Predictions of a model fitted to DFT (not first-principles results)

At the ML-r²SCAN+U level, BaSr3Co4O12 (P1) shows a vm of 3.09 km/s.

According to ML-r2SCAN, FeAgSeS (P-3m1) has a vm of 1.94 km/s.

At the ML-r2SCAN level, trigonal Ti16AlSi31 (P3, #143) shows a vm of 5.86 km/s.

According to ML-r2SCAN, trigonal PdCl3 (P321, #150) has a vm of 1.80 km/s.